# Predictions of a model fitted to DFT for possibly hypothetical materials (not simulated directly)

Calculations on amorphous Ge–As–Te–Se (8 at.% Ge, 6 at.% As, 73 at.% Te and 13 at.% Se) with ML-r2SCAN with HSE06's shift (remark: a learned potential made the glass; this method failed a lab check) yield an estimated optical band gap E_g from the Tauc plot of 0.6 eV. With ML-r2SCAN, we obtain for Ag3Bi16CrLi3MnS32 (space group Cmmm, no. 65) a formation energy of -0.5 eV atom⁻¹.